README: all listed values are machine-learned estimates of what the stated method would give and should not be cited as calculations or measurements. Some random noise has been added.

With the surrogate HSE06 functional, the pairing energy (> 0 is attractive) for neutral defects for a nearest-neighbor Al_{Si}–Be_{Si} pair in Si works out to about 0.39 eV.
Our surrogate HSE06 estimate of the E$_b$ for neutral pair from neutral constituents (energy released on pairing) for the Sn–In complex (Sn$_{Ge}$–In$_{Si}$) in zinc-blende SiGe (ordered alloy) is about 0.0 eV.
For a single nitrogen interstitial attached to a dopant-vacancy complex of composition SV in diamond-cubic Ge (Fd-3m) (remark: all defects neutral), the surrogate HSE06 interstitial trapping energy is 2.8 eV.
Q: What is the surrogate HSE06 attachment energy (one extra neutral interstitial joining a neutral cluster, positive if bound) for diamond-cubic Ge (Fd-3m) containing the Pt_i defect attached to a dopant-vacancy complex of composition Sb2V? A: 2.88 eV.
At the surrogate HSE06 level, the binding energy of the complex for neutral defects (isolated defects minus complex) for a complex of Zn at the Si position and Ni at the Si position in zinc blende Si0.5Ge0.5 (an ordered alloy) is 0.67 eV.
Next is an extra zinc atom between lattice sites added to a single Al4V defect in Si-I, where surrogate HSE06 puts the trapping energy (energy released when the neutral cluster binds one more neutral interstitial) at 2.02 eV.
For the Y-Au pair (Y_Si–Au_Si) in silicon-I, we find the surrogate HSE06 complex binding energy (neutral defects, energy cost of separating the pair) to be 1.5 eV.
The table lists the surrogate HSE06 pair binding energy (neutral defects, isolated defects minus complex) for a Re atom occupying a Ge lattice site complexed with interstitial Ru (Re_Ge–Ruᵢ) in zinc-blende Si₀.₅Ge₀.₅ (an ordered alloy) as about 1.6 eV.
In the surrogate HSE06 description of a dopant-vacancy complex of composition GaV in Ge (germanium) after capturing an interstitial aluminum atom, the attachment energy (one extra neutral interstitial joining a neutral cluster, positive if bound) is 5.00 eV.
We consider the Ga–Te complex (Ga_Si–Te_Si) in Si-I, for which the surrogate HSE06 Eb for neutral defects (energy released on pairing) is about 2.44 eV.
Entry for a complex of a substitutional platinum impurity and the vanadium interstitial in Si (elemental silicon): surrogate HSE06 binding energy (positive if they attract) (between neutral defects) = 1.9 eV.
